Pnma LaLuO3(100) on R-3m Bi2Te2S(0001) | ML-r²SCAN+rVV10 with HSE06 band edges | VBO (LaLuO3 relative to Bi2Te2S) -1.27 eV
CaIn2P2(0001) [P63/mmc]/BaF2(111) [Fm-3m] heterostructure | ML-r²SCAN+rVV10 with HSE06 band edges | VBO (CaIn2P2 relative to BaF2) 5.85 eV
TbNiSb(110) [F-43m]/In2Se3(10-10) [P61] heterostructure | ML-r²SCAN+rVV10 with HSE06 band edges (remark: 4f levels left out) | VBO (TbNiSb relative to In2Se3) 1.30 eV
Fm-3m ScN(100) on Pnma LaScO3(001) | ML-r²SCAN+rVV10 with HSE06 band edges | VBO (ScN relative to LaScO3) 2.41 eV
Pb2ZrTiO6(110) [I4mm] [perovskite (100)]/CdS(110) [F-43m] heterostructure | ML-r²SCAN+rVV10 with HSE06 band edges | VBO (Pb2ZrTiO6 relative to CdS) -0.44 eV
P6322 BaAl2O4(0001) on Cmcm SnSe(010) | ML-r²SCAN+rVV10 with HSE06 band edges | VBO (BaAl2O4 relative to SnSe) -3.33 eV
Pa-3 MgTe2(110) on I4/mmm Ba4As2O(001) | ML-r²SCAN+rVV10 with HSE06 band edges | VBO (MgTe2 relative to Ba4As2O) -0.59 eV
Fddd RuAl2(001) on Fm-3m CaS(100) | ML-r²SCAN+rVV10 with HSE06 band edges | VBO (RuAl2 relative to CaS) 2.73 eV
BeO(10-10) [P63mc]/LaBO3(101) [Pnma] heterostructure | ML-r²SCAN+rVV10 with HSE06 band edges | VBO (BeO relative to LaBO3) -0.44 eV
Si(111) [Fd-3m]/La2O3(110) [Ia-3] heterostructure | ML-r²SCAN+rVV10 with HSE06 band edges | VBO (Si relative to La2O3) 2.71 eV
MgTe2(100) [Pa-3]/Rb2PbCl6(100) [Fm-3m] heterostructure | ML-r²SCAN+rVV10 with HSE06 band edges | VBO (MgTe2 relative to Rb2PbCl6) 2.00 eV
Ta2O5(100) [C2/c]/Si2N2O(110) [Cmc21] heterostructure | ML-r²SCAN+rVV10 with HSE06 band edges | VBO (Ta2O5 relative to Si2N2O) -1.04 eV
La2SiO5(010) [P21/c]/AlGaO3(0001) [P63/mmc] heterostructure, lattice match 2 | ML-r²SCAN+rVV10 with HSE06 band edges | VBO (La2SiO5 relative to AlGaO3) 0.83 eV
Rb3AuO(110) [Pm-3m]/In2S3(001) [I41/amd] heterostructure | ML-r²SCAN+rVV10 with HSE06 band edges | VBO (Rb3AuO relative to In2S3) 1.23 eV
CaZrO3(001) [Pnma]/ScF3(110) [Pm-3m] heterostructure, lattice match 2 | ML-r²SCAN+rVV10 with HSE06 band edges | VBO (CaZrO3 relative to ScF3) 2.94 eV
Ga3PO7(11-20) [R3m]/CaPtO3(010) [Cmcm] heterostructure | ML-r²SCAN+rVV10 with HSE06 band edges | VBO (Ga3PO7 relative to CaPtO3) -1.48 eV